Values estimated by a neural network:

## Na2CuAs (Cmcm)
ML-hybrid DFT (HSE06) results
predicted bandgap energy: 1.2 eV

## Pd5Hf (R32, rhombohedral)
ML-PBEsol + SOC results
bulk resistivity at room temperature: 16 micro-ohm cm

## Al10Co19Mo12Ir8 (Pc, monoclinic)
ML-DFT (r2SCAN) results
predicted bandgap energy: 0.0 eV

## MnFeO2 (C2/m), (001) surface, from the bulk band edges
ML-r2SCAN+U results
valence band maximum below the vacuum level: 4.3 eV

## InGeS3 (P-31m)
ML-r2SCAN+rVV10 results
remark: without LO-TO splitting
ω_max(Γ): 405 cm⁻¹

## amorphous Hf45Sc29Al26 oxide
ML-r2SCAN with HSE06's shift results
remark: a learned potential made the glass; this method failed a lab check
predicted optical band gap E_g from the Tauc plot: 5.6 eV

## FeS5 (P21/m)
ML-evGW0 results
predicted bandgap energy: 1.3 eV

## hexagonal MnTe(10-12) covered by A15 W(100)
ML-r2SCAN+rVV10 with HSE06 band edges results
remark: this method failed a lab check
electron barrier height: 0.7 eV